Learned estimates of DFT results for possibly hypothetical materials (not first-principles results):

ML-r2SCAN with HSE06 band edges run on Ca3AlN3 (space group P21/c), Li on Ca's site, in the growth that favours it most (remark: further charges may be stable) finished: E_form (E_F at midgap) = 0.38 eV
ML-r2SCAN+rVV10 with HSE06 band edges run on Ag2In2TeSe3 (space group C2), N_Te center, at the chemical potential limit most favorable to the defect (remark: further charges may be stable) finished: E_form (E_F at midgap) = 3.38 eV
ML-r2SCAN with HSE06 band edges run on LiGeNbO5 (space group Pnma), I_O center, at the chemical potential limit most favorable to the defect (remark: further charges may be stable) finished: E_form (E_F at midgap) = 1.09 eV
ML-r2SCAN with HSE06 band edges run on Fr3PaF8 (space group Ccce), V_F center, at the chemical potential limit most favorable to the defect (remark: further charges may be stable) finished: E_form (E_F at midgap) = -1.53 eV
ML-r2SCAN+rVV10 with HSE06 band edges run on AgGa2AsSe2 (space group I-4m2), Au_As center, at the chemical potential limit most favorable to the defect (remark: further charges may be stable) finished: E_form (E_F at midgap) = 1.82 eV
ML-r2SCAN with HSE06 band edges run on Mg5TeSe3S (space group P21), Al_Te center, at the chemical potential limit most favorable to the defect (remark: further charges may be stable) finished: E_form (E_F at midgap) = 2.97 eV
an ML model of the study of a defect (r2SCAN+rVV10, against HSE06's band edges) run on As2Se2O (space group C2/m), interstitial Cu (remark: further charges may be stable) finished: mid-gap defect formation energy in the most favourable chemical-potential limit = 0.79 eV
ML-r2SCAN+rVV10 with HSE06 band edges run on CaSn2S5 (space group Pmmn), F_S center, at the chemical potential limit most favorable to the defect (remark: further charges may be stable) finished: E_form (E_F at midgap) = 0.71 eV
ML-r2SCAN+rVV10 with HSE06 band edges run on ZnBe4S5 (space group I-4), F on S's site, in the growth that favours it most (remark: further charges may be stable) finished: E_form (E_F at midgap) = 1.57 eV
an ML model of the study of a defect (r2SCAN+rVV10, against HSE06's band edges) run on As8S9 (space group P2/c), H_i center (remark: further charges may be stable) finished: mid-gap defect formation energy in the most favourable chemical-potential limit = 1.35 eV
ML-r2SCAN+rVV10 with HSE06 band edges run on V2O3(SeO3)2 (space group P21/c), Nb_V center, at the chemical potential limit most favorable to the defect (remark: further charges may be stable) finished: E_form (E_F at midgap) = 0.72 eV
ML-r2SCAN with HSE06 band edges run on IrSiS (space group P21/c), Cl_S center, at the chemical potential limit most favorable to the defect (remark: further charges may be stable) finished: E_form (E_F at midgap) = 1.69 eV
ML-r2SCAN+rVV10 with HSE06 band edges run on Ho3InS6 (space group Pnnm), S vacancy, in the growth that favours it most (remark: further charges may be stable) finished: E_form (E_F at midgap) = 0.41 eV
ML-r2SCAN+rVV10 with HSE06 band edges run on Bi3SbTe6 (space group R-3m), Ni_i center, at the chemical potential limit most favorable to the defect (remark: further charges may be stable) finished: E_form (E_F at midgap) = 1.10 eV
ML-r2SCAN with HSE06 band edges run on YInP2 (space group R3m), Zr on Y's site, in the growth that favours it most (remark: further charges may be stable) finished: E_form (E_F at midgap) = 0.60 eV
an ML model of the study of a defect (r2SCAN, against HSE06's band edges, with one trapped carrier's self-interaction removed) run on Li4Be3(PO4)3Br sodalite, Nb_Br center (remark: further charges may be stable) finished: mid-gap defect formation energy in the most favourable chemical-potential limit = 4.13 eV
an ML model of the study of a defect (r2SCAN, against HSE06's band edges) run on HfZr2SiO8 (space group I-42m), C_i center (remark: further charges may be stable) finished: mid-gap defect formation energy in the most favourable chemical-potential limit = 4.65 eV
an ML model of the study of a defect (r2SCAN+rVV10, against HSE06's band edges) run on Cs7LiPb8 (space group C2/c), interstitial F (remark: further charges may be stable) finished: mid-gap defect formation energy in the most favourable chemical-potential limit = 0.55 eV
ML-r2SCAN with HSE06 band edges run on Ga2SiS5 (space group P21/c), S_i center, at the chemical potential limit most favorable to the defect (remark: further charges may be stable) finished: E_form (E_F at midgap) = 1.23 eV
an ML model of the study of a defect (r2SCAN, against HSE06's band edges) run on CaGeAs2 (space group I-42d), La_Ca center (remark: further charges may be stable) finished: mid-gap defect formation energy in the most favourable chemical-potential limit = 1.06 eV
ML-r2SCAN with HSE06 band edges run on MgSiAs2 (space group I-42d), As_Si center, at the chemical potential limit most favorable to the defect (remark: further charges may be stable) finished: E_form (E_F at midgap) = 1.00 eV
ML-r2SCAN+rVV10 with HSE06 band edges run on Sn3MnTe4 (space group P-43m), Sn_Mn center, at the chemical potential limit most favorable to the defect (remark: further charges may be stable) finished: E_form (E_F at midgap) = 0.26 eV
ML-r2SCAN with HSE06 band edges run on InAl3P4 (space group P-43m), Tm_In center, at the chemical potential limit most favorable to the defect (remark: further charges may be stable) finished: E_form (E_F at midgap) = 1.92 eV
an ML model of the study of a defect (r2SCAN, against HSE06's band edges, with one trapped carrier's self-interaction removed) run on FrAg(NO3)2 (space group C2), Sr_Ag center (remark: further charges may be stable) finished: mid-gap defect formation energy in the most favourable chemical-potential limit = 1.48 eV